Predictions of a model fitted to DFT

When YLu(BO3)2 [R-3] is calculated with ML-r²SCAN shifted to the HSE06 gap, the predicted onset above band gap is 0.332 eV. When Y2Ga3AuAs4 [P-4m2] is calculated with ML-DFT (r2SCAN), the resistivity times mean free path along worst axis is 134 ×10⁻¹⁶ Ω m². We ran ML-DFT (r2SCAN) on amorphous Co0.68Zr0.19Ni0.13 (remark: a learned potential made the glass) and found that its mean bond length is 2.635 Å. We ran ML-DFT (r2SCAN) on NaH3F4 [R-3c, no. 167] and found that its highest phonon frequency is 2924 cm-1. We ran ML-r²SCAN+rVV10 on Y6AlSe4 [P-6m2, no. 187] and found that its highest plasma frequency is 2.50 eV. We ran ML-r²SCAN+U on Ca3Cr2WO9 [P63/mmc, no. 194] (at 300 K) and found that its four phonon percent of heat carrying phonons scattering is 14.6. We ran ML-r²SCAN+rVV10 on BiSb [Fm-3m, no. 225] and found that its vibrational free energy (600 K) is -275 meV/atom. We ran ML-DFT (r2SCAN) on C12H10Cl3N3O2 [P-1, no. 2] and found that its r2SCAN gap without the coupling is 3.00 eV. We ran ML-DFT (r2SCAN) on Li3AuO2 [P42/mnm, no. 136] (at 300 K) and found that its four phonon percent of heat carrying phonons scattering is 10.7. When Sn3Zn3Ga2 [Cmcm, no. 63] is calculated with ML-DFT (r2SCAN), the reflectance (633 nm) is 82.2 %. We ran ML-DFT (r2SCAN) on LaZrAgRu2 [I-4m2, no. 119] and found that its highest plasma frequency is 3.54 eV. When PtPd2Se6 [C2/m, no. 12] is calculated with ML-r²SCAN+rVV10 (remark: probably metallic, and in good metals electrons carry most of the heat), the minimum lattice thermal conductivity is 0.454 W/(m K).